{"compound": "film of cubic Laves phase YNi₂(100) on cubic InP(100)", "method": "ML-r2SCAN+rVV10", "shortest interfacial contact distance [angstrom]": 2.21}
{"compound": "AgTc₃BaRbF₁₇", "space_group": "P1, #1", "method": "ML-r2SCAN shifted to the HSE06 gap", "predicted E_onset − E_g [eV]": 0.013}
{"compound": "LiNpN2", "space_group": "P2/m", "method": "ML-r²SCAN", "magnetic moment per atom [Bohr magnetons per atom]": 0.028}
{"compound": "AcCl₃", "space_group": "Cmcm, #63", "system": "temp. 300 K", "method": "ML-r2SCAN+rVV10", "v_median of heat-carrying phonons [km/s]": 1.86}
{"compound": "SrCu6Pt2", "space_group": "P4/mmm", "method": "ML-r²SCAN", "interband ε_2 at 5 eV": 4.77}
{"compound": "CuTi₅Ge", "space_group": "R3m, #160", "method": "ML-r²SCAN", "450 nm reflectance [%]": 51.9}
{"compound": "film of orthorhombic BaAg₂(011) on CsCl-type NdHg(110)", "method": "ML-r2SCAN+rVV10", "contact potential difference Φ(BaAg₂) − Φ(NdHg) [eV]": -1.11}
{"compound": "MoPt3", "space_group": "R-3m", "method": "ML-r2SCAN+rVV10", "Young's modulus [GPa]": 259}